Surrogate-model predictions

Formula  Functional  Remark  Work of separation [J/m²]
film of Re(0001) on rutile-type GeO2(101)  ML-estimated r2SCAN+rVV10  this method failed a lab check: a work of adhesion's change between two substrates  2.2